Properties predicted by machine learning for known or invented materials.

At the ML-HSE06 + spin-orbit coupling level, the ZnTe/Al0.5625Ga0.4375Sb heterojunction, coherently strained to (001)-oriented ZnTe shows a predicted bandgap of Al0.5625Ga0.4375Sb of 1.21 eV.
At the ML-HSE06 + spin-orbit coupling level, the In0.3125Ga0.6875As0.3125Sb0.6875/In0.5625Ga0.4375As0.0625P0.9375 heterojunction, coherently strained to (001)-oriented GaSb shows a predicted bandgap of In0.5625Ga0.4375As0.0625P0.9375 of 0.624 eV.